Estimates from a network trained on simulations for real and hypothetical materials (not first-principles results):

Compound  Theory  Remark  Average atomic coordination
glassy Se-S-Si-Ge (10 at.% S, 7 at.% Si and 4 at.% Ge, balance Se)  ML-r²SCAN+rVV10  a learned potential made the glass  2.2